Rough figures, taken from calculations and perturbed at random.

Note on interstitial Cl at the Si0.5Ge0.5/Si(110) interface (incorporated dose: 0.6x10^14 at/cm2) (remark: the alloy is an ordered stand-in): E_seg (relative to bulk Si0.5Ge0.5) with approximate r²SCAN is about 0.14 eV.
The approximate HSE06 functional places the E_seg (relative to bulk Al0.25Ga0.75As) for Mn substituting for Al or Ga at the Al0.25Ga0.75As/GaAs(001) interface (incorporated dose: 1.56x10^14 at/cm2) at about -0.03 eV.
[approximate HSE06] The metastable ε(+/0) − Ev for the (Ge_Si–V_O) defect complex in alpha-quartz silica is 1.8 eV.
Within the approximate r²SCAN approximation, the free energy change per solute atom on segregation from the bulk to grain boundaries for titanium containing dissolved silicon at 400 kelvin takes the value about -0.2 eV.
According to approximate HSE06, the metastable Ec − ε(2+/+) for the (F_N–Si_Ga) defect complex in α-gallium nitride equals about 1.1 eV.
According to approximate HSE06 with spin–orbit coupling, the valence band lineup (GaAs0.625P0.375 measured from ZnS0.0625Se0.9375) for GaAs1−xPx (x = 0.375)/ZnS1−xSex (x = 0.9375), coherently strained to (110)-oriented Ge equals about 0.74 eV.
What does approximate HSE06 give for the binding energy of the complex for EF at the VBM (energy cost of separating the pair) of the (F_S–N_S) defect complex in molybdenite (molybdenum disulfide) (P6_3/mmc, #194)? 0.48 eV.
System: the (S_O–N_i) defect complex in monoclinic hafnium oxide (P2_1/c, #14) (remark: S_O–N_i(+6) may not be converged; S_O–N_i can rearrange into a lower defect; a level of S_O–N_i may be missing); functional: approximate r²SCAN; metastable ε(7+/6+) − Ev: -0.4 eV.
Within approximate r2SCAN+rVV10, the work of separation per unit area for a rhombohedral Bi3Se4(0001)/hexagonal Nb2AlC(0001) stack comes to about 1.73 J m-2.
For a system consisting of TiPt8 deposited on SiGe(001) (remark: this method failed its lab check), the approximate r2SCAN with HSE06 band edges n-type Schottky barrier is 0.70 eV.
What does approximate r²SCAN give for the unrelaxed Wad of BiHf on amorphous SiO2 (remark: a learned potential made the glass)? 0.01 J m-2.
Next is B in place of Al, Ga or In at the interface of In0.5Al0.5As on In0.5Ga0.5As(001) (1.44×10¹⁴ per cm²), where approximate r²SCAN puts the E_seg (relative to bulk In0.5Al0.5As) at -0.09 eV.
For the (As_Si–F_i) defect complex in diamond cubic silicon, the approximate HSE06 binding energy of the complex for EF at the CBM (energy cost of separating the pair) is 0.68 eV.
